Q: What does ML-DFT (r2SCAN) give for KNa2PO4 (space group Pmn2_1, #31) (temperature: 300)?
A: The mean lattice thermal conductivity with one isotope of each element at 300 K by the Boltzmann equation in r2SCAN is 1.58 W/(m K).